Output of a DFT surrogate for possibly hypothetical materials:

NiPd₆Cu₂(010) (space group Fmmm) / ML-RPBE / RPBE adsorption energy of O: 1.3 eV